a-Ga–As–Te–S (17 at.% Ga, 16 at.% As, 7 at.% Te and 60 at.% S) / ML-r2SCAN+D3 (remark: a learned potential made the glass) / E$_{form}$: -0.26 eV/atom